* Ba7MgNb4Al4O24 (space group Fm-3m), Ba hopping between interstitial positions, ion charge: 2, path: the easiest: ML-HSE06 on a learned potential's paths Em 0.89 eV
* La2YGaO6 (space group Cmc21), Y hopping between interstitial positions, ion charge: 2, path: the easiest: ML-r²SCAN on a learned potential's paths Em 1.16 eV
* Zn6PdO8 (space group Fm-3m), Zn hopping between interstitial positions, ion charge: 2, path: the easiest: ML-r²SCAN on a learned potential's paths Em 1.01 eV
* BaHfGe3O9 (space group P-6c2), migration of the Ba vacancy, ion charge: 2, path: the easiest: ML-r²SCAN on a learned potential's paths Em 1.47 eV
* Zn4ScGaO7 (space group P63/mmc), Zn migration by the vacancy mechanism, charge: 2, path: the easiest: ML-r²SCAN on a learned potential's paths Em 1.08 eV
* Y5SnS4 (space group I4/m), S hopping between interstitial positions, path: the easiest: ML-r²SCAN on a learned potential's paths Em 0.75 eV
* GdTiO3Cl (space group C2/m), migration of the Ti vacancy, ion charge: 2, path: the easiest: ML-r²SCAN+U on a learned potential's paths Em 1.92 eV
* Cu2InLaTe4 (space group I-42m), Cu hopping between interstitial positions, ion charge: 1, path: the easiest: ML-r²SCAN+rVV10 on a learned potential's paths Em 0.22 eV
* Ba2Ta6O15(SO3)2 (space group C2/m), Ba hopping between interstitial positions, ion charge: 2, path: the easiest: ML-r²SCAN on a learned potential's paths Em 4.17 eV
* Fe (space group P63/mmc), Fe hopping between interstitial positions, path: the easiest: ML-r²SCAN on a learned potential's paths Em 0.32 eV
* Cd2(TeO3)Br2 (space group Pccn), migration of the Cd vacancy, ion charge: 2, path: the easiest: ML-HSE06 on a learned potential's paths Em 0.77 eV
* Ru21Ni2B6 (space group Fm-3m), Ru migration by the vacancy mechanism, path: the easiest: ML-r²SCAN on a learned potential's paths Em 2.15 eV